ML-r2SCAN+rVV10 with HSE06 band edges gives P63/mmc PtSn(10-11) on Pmc21 AlGaN2(010) [wurtzite (10-10)] (remark: this method failed a lab check) a barrier height Φ<sub>Bn</sub> of 2.3 eV.

ML-r2SCAN+rVV10 with HSE06 band edges gives a film of cubic TiN(100) on tetragonal SrS<sub>2</sub>(001) (remark: this method failed a lab check) a barrier height Φ<sub>Bn</sub> of 1.0 eV.

ML-r2SCAN+rVV10 with HSE06 band edges predicts that a film of orthorhombic CoGe<sub>2</sub>(110) on cubic CaF<sub>2</sub>(111) (remark: this method failed a lab check) has a barrier height Φ<sub>Bn</sub> of 3.6 eV.

ML-r2SCAN+rVV10 with HSE06 band edges predicts that a film of hcp Lu(10-10) on cubic TbNiSb(100) (remark: this method failed a lab check; 4f levels left out) has a barrier height Φ<sub>Bn</sub> of 0.2 eV.

ML-r2SCAN+rVV10 with HSE06 band edges predicts that a film of tetragonal W<sub>5</sub>Si<sub>3</sub>(101) on orthorhombic Mg<sub>2</sub>SiO<sub>4</sub>(100) (remark: this method failed a lab check) has a barrier height Φ<sub>Bn</sub> of 2.8 eV.

ML-r2SCAN+rVV10 with HSE06 band edges predicts that a film of TaN(10-10) [P-6m2] on orthorhombic BaCO<sub>3</sub>(101) (remark: this method failed a lab check) has a barrier height Φ<sub>Bn</sub> of 3.7 eV.

ML-r2SCAN+rVV10 with HSE06 band edges gives a film of tetragonal WSi<sub>2</sub>(001) on tetragonal SnO<sub>2</sub>(101) (remark: this method failed a lab check) a barrier height Φ<sub>Bn</sub> of -0.2 eV.

ML-r2SCAN+rVV10 with HSE06 band edges predicts that a film of tetragonal Zr<sub>3</sub>Te(101) on 6H SiC(10-10) (remark: this method failed a lab check) has a barrier height Φ<sub>Bn</sub> of 1.2 eV.

ML-r2SCAN+rVV10 with HSE06 band edges gives a film of cubic MgPd(111) on monoclinic As<sub>2</sub>Te<sub>3</sub>(100) (remark: this method failed a lab check) a barrier height Φ<sub>Bn</sub> of 0.2 eV.

ML-r2SCAN+rVV10 with HSE06 band edges gives P63/mmc Tm(10-10) on P-4m2 CdZnTe2(100) [zincblende (110)] (remark: this method failed a lab check; 4f levels left out) a barrier height Φ<sub>Bn</sub> of 0.3 eV.

ML-r2SCAN+rVV10 with HSE06 band edges predicts that a film of tetragonal MoO<sub>2</sub>(001) on cubic NaBr(100) (remark: this method failed a lab check) has a barrier height Φ<sub>Bn</sub> of 2.2 eV.

ML-r2SCAN+rVV10 with HSE06 band edges gives a film of orthorhombic HfSi(001) on cubic BAs(110) (remark: this method failed a lab check) a barrier height Φ<sub>Bn</sub> of 1.3 eV.

ML-r2SCAN+rVV10 with HSE06 band edges gives I4/mcm Ir3Si(001) on Fm-3m PbSe(100) (remark: this method failed a lab check) a barrier height Φ<sub>Bn</sub> of -0.1 eV.

ML-r2SCAN+rVV10 with HSE06 band edges predicts that Pmmn CuTe(001) on Pnnm FeP2(010) (remark: this method failed a lab check) has a barrier height Φ<sub>Bn</sub> of 0.4 eV.

ML-r2SCAN+rVV10 with HSE06 band edges predicts that a film of hexagonal Tb(0001) on cubic BaF<sub>2</sub>(111) (remark: this method failed a lab check; 4f levels left out) has a barrier height Φ<sub>Bn</sub> of 1.4 eV.

ML-r2SCAN+rVV10 with HSE06 band edges gives a film of rock-salt TbAs(100) on cubic CaF<sub>2</sub>(110) (remark: this method failed a lab check; 4f levels left out) a barrier height Φ<sub>Bn</sub> of 2.6 eV.

ML-r2SCAN+rVV10 with HSE06 band edges predicts that a tetragonal FePd (100) contact to tetragonal Cu2ZnGeS4 (001) (remark: this method failed a lab check) has a barrier height Φ<sub>Bn</sub> of 0.8 eV.

ML-r2SCAN+rVV10 with HSE06 band edges predicts that a film of cubic NiAl(110) on cubic Li<sub>3</sub>Sb(100) (remark: this method failed a lab check) has a barrier height Φ<sub>Bn</sub> of 0.8 eV.

ML-r2SCAN+rVV10 with HSE06 band edges gives Fm-3m CoSi2(110) on I4mm BaSrTi2O6(100) [perovskite (110)] (remark: this method failed a lab check) a barrier height Φ<sub>Bn</sub> of 0.1 eV.

ML-r2SCAN+rVV10 with HSE06 band edges predicts that a film of rhombohedral LaCuO<sub>3</sub>(11-20) on cubic ZnSe(110) (remark: this method failed a lab check) has a barrier height Φ<sub>Bn</sub> of 2.0 eV.

ML-r2SCAN+rVV10 with HSE06 band edges predicts that a film of hexagonal Mg(10-10) on hexagonal AlN(11-20), lattice match 2 (remark: this method failed a lab check) has a barrier height Φ<sub>Bn</sub> of 2.6 eV.

ML-r2SCAN+rVV10 with HSE06 band edges gives a film of MAX-phase Ti<sub>2</sub>AlN(0001) on orthorhombic BaSiO<sub>3</sub>(001) (remark: this method failed a lab check) a barrier height Φ<sub>Bn</sub> of 0.8 eV.

ML-r2SCAN+rVV10 with HSE06 band edges gives a film of trigonal Ni<sub>2</sub>In<sub>3</sub>(01-11) on orthorhombic Ca<sub>2</sub>Si(100) (remark: this method failed a lab check) a barrier height Φ<sub>Bn</sub> of 0.4 eV.

ML-r2SCAN+rVV10 with HSE06 band edges predicts that a film of bcc Nb(110) on rhombohedral SnSb<sub>2</sub>Te<sub>4</sub>(0001) (remark: this method failed a lab check) has a barrier height Φ<sub>Bn</sub> of -0.1 eV.

ML-r2SCAN+rVV10 with HSE06 band edges gives R-3m MoB2(01-12) on P63/mmc GaS(0001) (remark: this method failed a lab check) a barrier height Φ<sub>Bn</sub> of 0.4 eV.

ML-r2SCAN+rVV10 with HSE06 band edges predicts that a film of trigonal PtSe<sub>2</sub>(0001) on orthorhombic ZnSiN<sub>2</sub>(100) (remark: this method failed a lab check) has a barrier height Φ<sub>Bn</sub> of 2.9 eV.

ML-r2SCAN+rVV10 with HSE06 band edges gives a film of hexagonal TaS<sub>2</sub>(0001) on trigonal CaZn<sub>2</sub>As<sub>2</sub>(0001) (remark: this method failed a lab check) a barrier height Φ<sub>Bn</sub> of 1.3 eV.

ML-r2SCAN+rVV10 with HSE06 band edges predicts that a film of cubic AuZn(110) on cubic MnS(100) (remark: this method failed a lab check) has a barrier height Φ<sub>Bn</sub> of 1.6 eV.

ML-r2SCAN+rVV10 with HSE06 band edges predicts that Fm-3m TiN(100) on Pa-3 MgSe2(100) (remark: this method failed a lab check) has a barrier height Φ<sub>Bn</sub> of 0.9 eV.

ML-r2SCAN+rVV10 with HSE06 band edges predicts that a film of tetragonal MoSi<sub>2</sub>(001) on cubic Ca<sub>3</sub>SnO(100) (remark: this method failed a lab check) has a barrier height Φ<sub>Bn</sub> of 0.8 eV.

ML-r2SCAN+rVV10 with HSE06 band edges gives a film of cubic LaRh<sub>2</sub>(110) on tetragonal Dy<sub>2</sub>O<sub>2</sub>Te(103) (remark: this method failed a lab check; 4f levels left out) a barrier height Φ<sub>Bn</sub> of 0.5 eV.

ML-r2SCAN+rVV10 with HSE06 band edges predicts that a film of cubic ZrIr<sub>3</sub>(100) on α-ZnAl<sub>2</sub>S<sub>4</sub>(100) (remark: this method failed a lab check) has a barrier height Φ<sub>Bn</sub> of 1.1 eV.